In3TaS4 (I-43m, no. 217) / ML-HSE / optical permittivity ε_opt: 7.30
Sr2GeSe4 (Pnma, no. 62) / ML-r2SCAN+rVV10 / m_h*: 1.44 m_e
a-B2O3–SiO2–Ta2O5–Sc2O3 (41.9 mol% B2O3, 38.7 mol% SiO2, 15.3 mol% Ta2O5, 4 mol% Sc2O3) / ML-r²SCAN (remark: a learned potential made the glass) / low-frequency dielectric constant: 6.08
Ra2PaTiO6 (Fm-3m) / ML-r²SCAN / m_h*: 5.1 m_e
AgGeF6 (C2/m) / ML-r2SCAN+rVV10 / estimated electronic band gap: 1.00 eV
CaGeSe2 (Pmn21, no. 31), Ge_Ca defect, in the growth that favours it most / ML-r2SCAN with HSE06 band edges (remark: further charges may be stable) / defect formation enthalpy with the Fermi energy at midgap: 0.05 eV
lanthanum zirconate (Fd-3m, no. 227), Mg_La defect / ML-DD-RSH-CAM (remark: further charges may be stable) / (1+/0) thermodynamic transition level above the valence band edge: 1.48 eV
(10-11) LaAu2Te3 surface (P6/mmm, no. 191) / ML-r²SCAN / γ_surf: 0.23 J/m^2
CaAgSb (Pnma, no. 62), Dy_Ca defect, in the growth that favours it most / ML-r2SCAN with HSE06 band edges (remark: further charges may be stable) / defect formation enthalpy with the Fermi energy at midgap: 0.86 eV
a-Mn45N6H49 (at.%, density 1.968 g/cm³) / ML-r2SCAN+rVV10 (remark: a learned potential made the glass) / E-modulus: 109 GPa
ZnSe/GaP on GaAs(001) / ML-HSE06 + SOC (remark: this method failed a lab check) / valence-band offset (ZnSe minus GaP): -0.57 eV
Ba3SrF8 (I4/mmm, no. 139), neutral V_F defect, F-rich / ML-r²SCAN / formation energy: 6.66 eV
(10-12) TaPb2 surface (P6222, no. 180) / ML-RPBE / RPBE ΔE_ads(*H): -0.41 eV
Ta2VFe6 (P-6m2) / ML-r²SCAN / rigidity modulus: 97 GPa
(0001) nickel gallium sulfide surface (P-3m1, no. 164) / ML-r2SCAN+rVV10 / γ_surf: 0.13 J/m^2
LuAlMoO6 (Pna21, no. 33) / ML-r2SCAN+U and HSE06 / static ε_r: 19.8
a-Sb25Te18Se57 (at.%) / ML-r2SCAN+rVV10 (remark: a learned potential made the glass) / E-modulus: 19.2 GPa
rhombohedral MoS2(0001)/monoclinic As2Se3(010) heterointerface / ML-r2SCAN+rVV10 with HSE06 band edges / valence-band offset (MoS2 minus As2Se3): 0.00 eV
Ga2TiAl (P4mm), (101) surface / ML-r²SCAN / γ_surf: 1.47 J/m^2
Mg30CdZnO32 (P4/mmm) / ML-r²SCAN / bulk modulus B: 169 GPa
monolayer PdS2 on MoSi2(110) / ML-r2SCAN+rVV10 with HSE06 band edges (remark: this method failed a lab check) / electron Schottky barrier: 0.67 eV
amorphous SiO2/HfO2 with a mixed-oxide dipole layer (75% Al, 25% Mo) / ML-r²SCAN (remark: a learned potential made the glass; this method failed a lab check; the HfO2 is largely crystalline) / change in threshold voltage: 0.130 V
a-Zn28Se16S56 (at.%) / ML-r2SCAN+rVV10 (remark: a learned potential made the glass) / mass density (ρ): 3.26 g cm⁻³
Mn4Al2Ni3Pd16 (Pnnm) / ML-PBEsol + SOC / bulk resistivity at room temperature: 16.2 μΩ-cm
hexagonal Zr(0001)/cubic GaP(110) stack / ML-r2SCAN+rVV10 (remark: this method failed a lab check) / work of separation: 2.89 J/m^2
Pm-3m ZrRu(110) on R-3m RbLaS2(0001), fit 2 / ML-r2SCAN+rVV10 with HSE06 band edges (remark: this method failed a lab check) / electron Schottky barrier: 2.95 eV
PdPtF6 (R-3, no. 148), S_F defect / ML-r2SCAN with HSE06 band edges (remark: further charges may be stable) / (1+/0) thermodynamic transition level above the valence band edge: 0.91 eV
Bi3InO (Pm-3m) / ML-r2SCAN+rVV10, quasi-harmonic to first order / mean linear thermal expansion coefficient at 300 K from r2SCAN: 18.8 ×10⁻⁶ K⁻¹
Ti (P6/mmm), Ti migration by the vacancy mechanism, path: the easiest / ML-r2SCAN on a learned potential's paths / activation energy for migration: 0.51 eV
Sr0.5Ca0.5HfO3/SrSnO3 on La0.5Bi0.5Al0.25In0.75O3(001) / an ML model of a dielectric-dependent hybrid + SOC (remark: this method failed a lab check) / conduction-band offset (SrSnO3 minus Sr0.5Ca0.5HfO3): -2.37 eV
amorphous SiO1.45N0.36/4H-SiC heterojunction / ML-r2SCAN with hybrid band edges (remark: a learned potential made the glass; this method failed a lab check) / CBO (Si1O1.45N0.36 relative to 4H-SiC): 2.70 eV
a-Ge29Te36Se35 (at.%) / ML-r2SCAN+rVV10 (remark: a learned potential made the glass) / mass density (ρ): 4.82 g cm⁻³